Surrogate-model predictions

## 4H-SiC in P63mc, interstitial C next to interstitial Cl
surrogate HSE results
pairing energy (energy cost of separating the pair) for EF at midgap: 1.96 eV

## θ-Al2O3 in C2/m, S on O's site next to Si on Al's site
ML-HSE results
pairing energy (energy cost of separating the pair) for S_O[2+] + Si_Al[+] → (S_O-Si_Al)[3+]: -1.2 eV

## monoclinic HfO2, La atom occupying a Hf lattice site adjacent to a Br atom occupying an O lattice site
ML-predicted HSE results
pairing energy (energy cost of separating the pair) for Br_O[+] + La_Hf[-] → (Br_O-La_Hf)[0]: 0.67 eV

## wurtzite AlN, Te atom occupying a N lattice site adjacent to a Mn atom occupying an Al lattice site
ML-HSE results
pairing energy (energy cost of separating the pair) for EF at the VBM: -0.46 eV

## beta-Ga2O3 in C2/m, #12, N atom occupying an O lattice site adjacent to a Mo atom occupying a Ga lattice site
estimated HSE results
pairing energy (energy cost of separating the pair) for Mo_Ga[+] + N_O[0] → (Mo_Ga-N_O)[+]: 0.98 eV

## C in Fd-3m, O on C's site next to interstitial C
ML-estimated HSE results
pairing energy (energy cost of separating the pair) for O_C[+] + C_i[0] → (O_C-C_i)[+]: 4.61 eV

## zircon (ZrSiO4), La atom occupying a Zr lattice site adjacent to a B atom occupying a Si lattice site
ML-predicted HSE results
pairing energy (energy cost of separating the pair) for B_Si[+] + La_Zr[-] → (B_Si-La_Zr)[0]: 1.53 eV

## h-BN in P63/mmc, C on N's site next to Mg on B's site
estimated HSE results
pairing energy (energy cost of separating the pair) for C_N[-] + Mg_B[-] → (C_N-Mg_B)[2-]: -1.58 eV